Surrogate-model predictions

We ran surrogate r2SCAN meta-GGA on diffusion of interstitial phosphorus in diamond-cubic Ge [Fd3̄m] (q=+1) and found that its migration barrier is 0.53 eV. We ran ML-estimated r2SCAN meta-GGA on Va_N-mediated Y_N diffusion in WC-type TaN [P6̄m2] and found that its migration barrier is 4.44 eV. We ran ML-predicted HSE06 hybrid DFT on Mn migration by the interstitial mechanism in ZrO2 [P21/c] (monoclinic, charge +4) and found that its migration barrier is 2.37 eV. When diffusion of interstitial antimony in zinc-blende ZnS [F4̄3m] (q=-1) is calculated with surrogate HSE06 hybrid DFT, the migration barrier is 0.76 eV. When diffusion of interstitial bismuth in tetragonal SrTiO₃ [I4/mcm] (q=+5) is calculated with estimated r2SCAN meta-GGA, the migration barrier is 2.18 eV. When Va_Ga-mediated C_Ga diffusion in β-Ga₂O₃ [C2/m] (q=-2) is calculated with ML-HSE06 hybrid DFT, the migration barrier is 3.26 eV. We ran ML-estimated r2SCAN meta-GGA on Va_N-mediated Cl_N diffusion in rock-salt TiN [Fm3̄m] and found that its migration barrier is 3.57 eV. We ran ML-r2SCAN meta-GGA on Ta migration by the interstitial mechanism in MoS2 [P63/mmc] (bulk 2H, charge 0) and found that its migration barrier is 1.62 eV.